# A fitted model's guesses for real and hypothetical materials (not simulated directly)

crystal  space group  system  theory  remark  result
a-Hf0.79La0.21OxNy (N/(N+O) = 0.36)  -  -  ML-r2SCAN meta-GGA  a learned potential made the glass  zero-frequency dielectric constant 23.9
Fe3Hf on amorphous Al2O3  -  -  ML-r2SCAN meta-GGA  a learned potential made the glass  work of separation W_sep without relaxation 2.92 J m⁻²
a-Hf0.82Al0.15Nb0.03O1.94  -  -  ML-r²SCAN+rVV10  a learned potential made the glass  density 8.67 g/cc
SnTi7N8  Fm-3m, #225  (100) facet  an ML model of the study of adsorption in HSE06 (starting from r²SCAN's structures)  -  HSE06 adsorption energy of N 0.40 eV
GaTi5Mg51La3Ca3  Ibam, #72  -  ML-r2SCAN meta-GGA  -  shear modulus 26.9 GPa
InAsP (P content 6.25%)/InAlP (In content 87.5%) interface (substrate: InP(001))  -  -  ML-HSE06 + spin-orbit coupling  this method failed a lab check  valence band offset E_v(InAs0.9375P0.0625) − E_v(In0.875Al0.125P) 0.59 eV
ScCo3B4Au  R-3m, #166  (0001) facet  ML-RPBE  -  E_ads of OH (RPBE) 0.80 eV
Rh2P in contact with Cd2SeTe (001)  -  -  ML-r²SCAN with HSE06 band edges  this method failed a lab check  n-type SBH 0.18 eV
Zr3Bi4O12  P1, #1  -  ML-r2SCAN meta-GGA  -  optical permittivity ε_opt 5.51
amorphous Ta73Mo21Si6 oxide  -  -  ML-r²SCAN with HSE06's shift  a learned potential made the glass; this method failed a lab check  predicted Tauc-plot optical bandgap 4.21 eV
HgZn2Te3  Cc, #9  -  ML-r²SCAN+rVV10  without LO-TO splitting  highest phonon wavenumber at q = 0 (without LO–TO splitting) 184 cm-1
Ni (001)/RuO2 (100)  -  -  ML-r²SCAN+rVV10  this method failed a lab check  ideal work of separation 2.95 J m⁻²
C2/m BiSe2(10-1) on P4/nmm PbBrF(001)  -  -  ML-r²SCAN+rVV10 with HSE06 band edges  -  valence band offset E_v(BiSe2) − E_v(PbBrF) 1.97 eV
Sn2Rh2Tb  I4/mmm, #139  -  ML-r2SCAN meta-GGA  without LO-TO splitting  highest phonon wavenumber at q = 0 (without LO–TO splitting) 231 cm-1
Sn2ZnMgCu4S8  P-42m, #111  Cu hopping between interstitial positions, ion charge: 1, path: the easiest  ML-HSE06 on a learned potential's paths  -  E_mig 0.17 eV
PdNb2Sc  P3m1, #156  (11-20) facet  ML-r2SCAN meta-GGA  -  WF 4.01 eV
AgTe2O6  I4/mmm, #139  -  ML-r2SCAN meta-GGA  -  ΔE_f -0.72 eV atom⁻¹
amorphous In57Ga29Zn10Zr4 oxide  -  -  ML-r²SCAN+rVV10  a learned potential made the glass  density 6.28 g/cc
SnCe4Y2Se12  P-1, #2  -  ML-G0W0 with spin-orbit coupling  -  predicted band gap 1.09 eV
Mo6LiK3Se8  P-1, #2  -  ML-r²SCAN+rVV10  -  average lattice thermal conductivity κ_L at 300 K without isotope scattering (Boltzmann transport equation, r2SCAN) 1.05 W/m-K
UFe3O6  R-3, #148  -  ML-r²SCAN+U  -  α_V/3 at 300 K 9.0 ppm/K
Sr2RaSi3O9  P-1, #2  V_O  ML-r²SCAN with HSE06 band edges  further charges may be stable  transition level ε(0/−1) measured from the VBM 6.21 eV
amorphous Si61Al20Mg19 oxide  -  -  ML-r2SCAN meta-GGA  a learned potential made the glass  zero-frequency dielectric constant 5.59
Sr2I3F  C2/m, #12  -  ML-r²SCAN+rVV10  -  effective mass of holes 1.86 m0